Surrogate-model predictions

Task: estimate the ML-HSE06 hybrid DFT result for Cd on Si's site next to Zn on Si's site in HfSiO4 (space group I41/amd) (remark: shallow levels aren't counted).
Answer: (0/-1) thermodynamic transition level above the valence band edge 1.4 eV

Task: estimate the ML-HSE06 hybrid DFT result for an iron-for-aluminum substitution adjacent to a lithium-for-aluminum substitution in aluminium nitride (AlN) (remark: shallow levels aren't counted).
Answer: (0/-1) thermodynamic transition level above the valence band edge 1.14 eV

Q: What does ML-predicted HSE06 hybrid DFT give for a boron-for-beryllium substitution adjacent to a zinc-for-beryllium substitution in wurtzite beryllia (space group P63mc, no. 186) (remark: shallow levels aren't counted)?
A: The (-1/-3) thermodynamic transition level above the valence band edge is 8.32 eV.

Q: What does ML-predicted HSE06 hybrid DFT give for an oxygen-for-nitrogen substitution adjacent to interstitial chlorine in h-boron nitride (remark: shallow levels aren't counted)?
A: The (+1/0) thermodynamic transition level above the valence band edge is 1.47 eV.

Task: estimate the surrogate HSE06 hybrid DFT result for a cadmium-for-silicon substitution adjacent to a scandium-for-silicon substitution in alpha-quartz silicon dioxide (space group P3221, no. 154) (remark: shallow levels aren't counted).
Answer: (0/-1) thermodynamic transition level above the valence band edge 1.85 eV

Task: estimate the surrogate HSE06 hybrid DFT result for C on P's site next to Nb on In's site in zinc-blende InP (space group F-43m) (remark: shallow levels aren't counted).
Answer: (+1/0) thermodynamic transition level above the valence band edge 1.12 eV

Q: What does ML-predicted HSE06 hybrid DFT give for a boron-for-scandium substitution adjacent to interstitial chromium in bixbyite scandium(III) oxide (remark: shallow levels aren't counted)?
A: The (+4/+3) thermodynamic transition level above the valence band edge is 0.03 eV.

Task: estimate the ML-HSE06 hybrid DFT result for a zirconium-for-silicon substitution adjacent to interstitial hydrogen in β-trisilicon tetranitride (remark: shallow levels aren't counted).
Answer: (-1/-2) thermodynamic transition level above the valence band edge 5.16 eV

Task: estimate the ML-HSE06 hybrid DFT result for an oxygen vacancy adjacent to interstitial sodium in monoclinic hafnium dioxide (remark: shallow levels aren't counted).
Answer: (0/-1) thermodynamic transition level above the valence band edge 5.18 eV

Q: What does ML-estimated HSE06 hybrid DFT give for a beryllium-for-titanium substitution adjacent to a gallium-for-titanium substitution in rutile (titania) (remark: shallow levels aren't counted)?
A: The (+1/0) thermodynamic transition level above the valence band edge is 0.44 eV.

Task: estimate the ML-HSE06 hybrid DFT result for Al on Zr's site next to Ta on Zr's site in monoclinic ZrO2 (space group P21/c) (remark: shallow levels aren't counted).
Answer: (+1/0) thermodynamic transition level above the valence band edge 0.71 eV

Task: estimate the surrogate HSE06 hybrid DFT result for an oxygen vacancy adjacent to interstitial beryllium in α-aluminium oxide (space group R-3c, no. 167) (remark: shallow levels aren't counted).
Answer: (+4/+2) thermodynamic transition level above the valence band edge 2.2 eV

Task: estimate the surrogate HSE06 hybrid DFT result for a beryllium-for-silicon substitution adjacent to a silicon vacancy in zinc-blende SiGe (space group F-43m, no. 216) (an ordered alloy) (remark: shallow levels aren't counted).
Answer: (0/-1) thermodynamic transition level above the valence band edge 0.29 eV

Q: What does ML-predicted HSE06 hybrid DFT give for a potassium-for-indium substitution adjacent to a silicon-for-indium substitution in bixbyite indium sesquioxide (space group Ia-3, no. 206) (remark: shallow levels aren't counted)?
A: The (+1/0) thermodynamic transition level above the valence band edge is 0.82 eV.

Q: What does ML-predicted HSE06 hybrid DFT give for an aluminum-for-gallium substitution adjacent to interstitial beryllium in gallium(III) arsenide (GaAs) (remark: shallow levels aren't counted)?
A: The (+2/0) thermodynamic transition level above the valence band edge is 0.98 eV.

Q: What does ML-estimated HSE06 hybrid DFT give for a silver-for-germanium substitution adjacent to a scandium-for-germanium substitution in quartz-type germanium oxide (remark: shallow levels aren't counted)?
A: The (-3/-4) thermodynamic transition level above the valence band edge is 4.48 eV.

Q: What does ML-estimated HSE06 hybrid DFT give for a molybdenum-for-tin substitution adjacent to interstitial cobalt in rutile stannic oxide (remark: shallow levels aren't counted)?
A: The (+5/+4) thermodynamic transition level above the valence band edge is 0.07 eV.

Q: What does estimated HSE06 hybrid DFT give for a beryllium-for-silicon substitution adjacent to a niobium-for-carbon substitution in 4H-carborundum (space group P63mc, no. 186) (remark: shallow levels aren't counted)?
A: The (+1/0) thermodynamic transition level above the valence band edge is 0.68 eV.

Q: What does ML-predicted HSE06 hybrid DFT give for a vacancy of Si next to interstitial Co in diamond cubic Si (space group Fd-3m) (remark: shallow levels aren't counted)?
A: The (+1/0) thermodynamic transition level above the valence band edge is 0.13 eV.

Task: estimate the ML-predicted HSE06 hybrid DFT result for a calcium-for-gallium substitution adjacent to a manganese-for-gallium substitution in β-gallia (remark: shallow levels aren't counted).
Answer: (+1/0) thermodynamic transition level above the valence band edge 1.01 eV

Q: What does estimated HSE06 hybrid DFT give for a strontium-for-calcium substitution adjacent to interstitial nitrogen in α-calcium difluoride (remark: shallow levels aren't counted)?
A: The (+3/+2) thermodynamic transition level above the valence band edge is 0.86 eV.

Q: What does estimated HSE06 hybrid DFT give for interstitial Li next to interstitial Ni in MgO (space group Fm-3m) (remark: shallow levels aren't counted)?
A: The (+1/0) thermodynamic transition level above the valence band edge is 6.47 eV.

Q: What does ML-predicted HSE06 hybrid DFT give for an aluminum-for-yttrium substitution adjacent to a scandium-for-yttrium substitution in cubic yttrium(III) oxide (remark: shallow levels aren't counted)?
A: The (+1/0) thermodynamic transition level above the valence band edge is 0.93 eV.

Task: estimate the estimated HSE06 hybrid DFT result for a tungsten vacancy adjacent to interstitial nickel in 2H-tungsten disulphide (space group P63/mmc, no. 194) (remark: shallow levels aren't counted).
Answer: (-1/-2) thermodynamic transition level above the valence band edge 0.76 eV

Task: estimate the ML-estimated HSE06 hybrid DFT result for an antimony substitutional adjacent to a silicon substitutional in cubic diamond (carbon) (remark: shallow levels aren't counted).
Answer: (+2/+1) thermodynamic transition level above the valence band edge 0.03 eV

Task: estimate the ML-HSE06 hybrid DFT result for a beryllium-for-zirconium substitution adjacent to a lanthanum-for-hafnium substitution in hafnium zirconate (HfZrO4) (space group Pc, no. 7) (an ordered alloy) (remark: shallow levels aren't counted).
Answer: (+1/0) thermodynamic transition level above the valence band edge 0.81 eV

Task: estimate the estimated HSE06 hybrid DFT result for As on O's site next to interstitial Na in tetragonal SrTiO3 (space group I4/mcm) (remark: shallow levels aren't counted).
Answer: (+8/+6) thermodynamic transition level above the valence band edge 0.76 eV

Q: What does ML-estimated HSE06 hybrid DFT give for a manganese-for-silicon substitution adjacent to a sodium-for-silicon substitution in sinoite (disilicon dinitride oxide) (remark: shallow levels aren't counted)?
A: The (0/-1) thermodynamic transition level above the valence band edge is 1.68 eV.

Q: What does ML-HSE06 hybrid DFT give for an iron-for-gallium substitution adjacent to interstitial vanadium in gallium(III) nitride (GaN) (remark: shallow levels aren't counted)?
A: The (+2/+1) thermodynamic transition level above the valence band edge is 1.88 eV.

Task: estimate the surrogate HSE06 hybrid DFT result for a beryllium-for-zinc substitution adjacent to interstitial vanadium in zinc-blende ZnS (space group F-43m, no. 216) (remark: shallow levels aren't counted).
Answer: (+2/+1) thermodynamic transition level above the valence band edge 1.39 eV

Task: estimate the surrogate HSE06 hybrid DFT result for a lanthanum-for-indium substitution adjacent to a scandium-for-indium substitution in indium gallium zinc oxide (InGaZnO4) (space group P2/m, no. 10) (an ordered alloy) (remark: shallow levels aren't counted).
Answer: (+1/0) thermodynamic transition level above the valence band edge 0.23 eV

Task: estimate the ML-HSE06 hybrid DFT result for an arsenic-for-lanthanum substitution adjacent to a nickel-for-aluminum substitution in rhombohedral lanthanum aluminum oxide (space group R-3c, no. 167) (remark: shallow levels aren't counted).
Answer: (+3/+2) thermodynamic transition level above the valence band edge 0.78 eV